Estimates, from a fitted model

# ML-estimated highest phonon frequency [cm⁻¹]; ML-estimated Young's modulus [GPa]; ML-estimated melting temperature [kelvins]; ML-estimated linear thermal expansion coefficient [×10⁻⁶ K⁻¹]; ML-estimated volume per atom [Å³]
In₃Te₀.₆₉S₂.₃₁, 300 46 1000 15 25
Sc₂AgPb, 210 80 1500 15 22
Cs₃Se₂BrO₇, 870 23 830 40 22
Al₂PtC₂, 900 220 1800 8 11.9
Nd₀.₈₂Er₃.₁₈Bi₃ (I-43d, #220), 170 80 2000 12 29
Pr₄Fe₂O₉, 670 150 2100 9 14.5
V4SiP2, 510 280 2100 10 13.1
Sr2GeSnO6, 810 240 2000 9 12.2
Mn₃Ge₂Te₆, 270 36 960 13 28
InFeS₃, 380 60 1200 12 21
Tl₃PS₃, 470 17 640 24 26
SrNdMnRuO₆, 700 160 1800 10 12.2
NaAsCS, 1400 19 660 27 22
AsCs₃S₄, 440 15 930 31 35
Mn₀.₅Fe₀.₅CO₃, 1400 110 1200 12 10.1
TiCl₀.₀₃Br₀.₉₇O, 620 60 1400 16 18.9
Fm-3m La2MgSeO6, 760 150 1700 14 13.0
Zn₁.₈Fe₁.₂O₄, 640 160 1500 9 10.5
HgP₆O₁₆, 1400 56 800 15 13.1
SrY₂NiO₅, 770 180 2300 11 13.0
CoRh₂Se₂F₁₂O₄ (P-1, #2), 890 40 640 19 13.3
MnCoAl₄O₈, 800 240 2000 6.9 9.8
SnN, 550 160 1300 11 15.4
AlGeS, 450 57 1300 9 22
GdGa₃(BS₃)₄, 880 57 1100 10 19.5
ZrGeO₃, 710 100 1400 10 14.5
NaCdCFO₃, 1500 63 1200 17 12.8
BaTbNiBO₅, 1300 150 1900 11 12.2
Fm-3m Rb2CsIn0.97Ce0.03F6, 490 36 1300 24 21
SrNdO₃, 610 130 2200 12 16.0
Cu₃SeSO₈, 1100 71 1000 13 12.6
CrHf₆C₆S₂N₄, 1000 250 2400 7.1 12.2